* Nd₃Ti₅ON₉ (Pbcm, no. 57): ML-r2SCAN m_e* 0.6 m_0
* Sr2P3 (P21/c): ML-r2SCAN+rVV10 m_e* 0.9 m_0
* RbCaBiCl₆ (P3̄1c, no. 163): ML-r2SCAN+rVV10 m_e* 3 m_0
* CdAl₂SiAs₄ (I4̄, no. 82): ML-r2SCAN m_e* 0.3 m_0
* Cs₃Na₂CuAs₂ (R3̄m, no. 166): ML-r2SCAN+rVV10 m_e* 0.26 m_0
* Li₂HgI₄ (Cm, no. 8): ML-r2SCAN+rVV10 m_e* 0.5 m_0
* Rb₂Mn₂Se₃ (C2/c, no. 15): ML-r2SCAN m_e* 2.5 m_0
* Li₆TaCo₆Si₃S₁₆ (P1, no. 1): ML-r2SCAN m_e* 6 m_0
* NaCdCoO₃ (C2/c, no. 15): ML-r2SCAN+U m_e* 4 m_0
* B₁₄H₂₄C₇ (P1̄, no. 2): ML-r2SCAN+rVV10 m_e* 9 m_0
* KMnCr₂O₈ (P1̄, no. 2): ML-r2SCAN+U m_e* 10 m_0
* Y2GeTe4 (C2/m): ML-r2SCAN+rVV10 m_e* 0.3 m_0
* K₃IrI₈ (I4̄2m, no. 121): ML-r2SCAN m_e* 1.4 m_0
* Li₁₁Mg₂N₅ (P2₁, no. 4): ML-r2SCAN m_e* 0.4 m_0
* Ca₂(C₄O₄)₂(C₂O₄)·4H₂O (P2₁/c, no. 14): ML-r2SCAN+rVV10 m_e* 4 m_0
* Ca₂(OH)₂BrF (P3m1, no. 156): ML-r2SCAN m_e* 0.5 m_0